Surrogate-model predictions

Q: What does ML-HSE06 give for the N_i-Na_i pair in 4H-SiC?
A: The equilibrium binding energy at mid-gap is 0.88 eV.